According to ML-HSE06, the (100) facet of tetragonal MnBaSbF [P4/nmm, no. 129] (from the bulk band edges) has an ionization potential (IP) of 3.73 eV.